Machine-learning estimates (not simulated directly)

Calculations on BaSrMgAs$_2$ (#36) with ML-r2SCAN with spin–orbit coupling yield a conduction-band spin splitting of 0.0 meV.
With ML-r2SCAN+U, we obtain for Sr$_3$Co$_2$Te$_2$O$_{12}$ (#1) a separation of the two highest valence bands in the VBM spin channel of 0.043 eV.
Calculations on Tl$_2$SiTe$_3$ (#14) with ML-r2SCAN+rVV10 yield an estimated smallest same-k valence-to-conduction gap with SOC of 1.11 eV.
With ML-r2SCAN+rVV10, we obtain for VSBr (#59) a calculated density of 4.10 g/cm³.